Machine-learning estimates, not calculations

compound & method & work of separation per unit area [J m-2] \\
\hline
P3121 GeO2(10-11) on Fm-3m BaF2(110) & surrogate r²SCAN+rVV10 & 0.93 \\
tetragonal InBi(001)/bcc Ta(100) interface & surrogate r²SCAN+rVV10 & 2.56 \\
cubic MgS(100)/cubic KBr(100) interface & surrogate r²SCAN+rVV10 & 0.24 \\
cubic BaNbO$_{3}$(110)/B2 VTc(110) interface & surrogate r²SCAN+rVV10 & 2.4 \\